At the ML-r²SCAN level, Cs4Os3CuAl3H18 (space group P-1) shows a high-frequency dielectric constant ε_∞ (r2SCAN) of 3.50.